## Ti3Si2 [P4/mbm]
ML-r²SCAN, quasi-harmonic to first order results
direction-averaged linear expansion coefficient α_L(300 K) computed with the r2SCAN functional: 7.6 ppm/K

## ZrGe/ZnTe(110) stack
ML-r²SCAN with HSE06 band edges results
remark: this method failed a lab check
Schottky barrier Φ_n: 0.95 eV